rhombohedral molybdenum diboride in R$\bar{3}$m, rhombohedral, neutral Mo vacancy, under molybdenum-rich conditions | ML-r2SCAN | formation energy: 2.62 eV
KNbO3/CaTiO3 on KNbO3(001) | an ML model of a dielectric-dependent hybrid + SOC (remark: this method failed a lab check) | VBO (first layer − the second layer): 0.00 eV
double-layer MgCr$_{2}$Se$_{4}$ | ML-r²SCAN+rVV10 (remark: this method failed a lab check) | separation energy per unit area: 0.324 J/m2
Nb2RuAs in P63/mmc | ML-r2SCAN | bulk resistivity at room temperature: 63 μΩ cm